ML-DFT (r2SCAN) predicts that amorphous SiO2/HfO2 with an oxide layer of 75% Tl and 25% W (remark: a learned potential made the glass; this method failed a lab check; the HfO2 is largely crystalline) has a threshold shift of -0.984 V.

ML-DFT (r2SCAN) gives amorphous SiO2/HfO2 with an oxide layer of 50% Mg and 50% Sc, at 10.9×10¹⁴ cations/cm² (remark: a learned potential made the glass; this method failed a lab check; the HfO2 is largely crystalline) a threshold shift of -0.256 V.

ML-DFT (r2SCAN) gives a-SiO2/(Pb,Pa)O_x/a-HfO2 (Pb:Pa = 75:25 in the interlayer) (remark: a learned potential made the glass; this method failed a lab check; the HfO2 is largely crystalline) a threshold shift of -0.696 V.

ML-DFT (r2SCAN) predicts that a-SiO2/(Ta,Li)O_x/a-HfO2 (Ta:Li = 75:25 in the interlayer) (remark: a learned potential made the glass; this method failed a lab check; the HfO2 is largely crystalline) has a threshold shift of -0.488 V.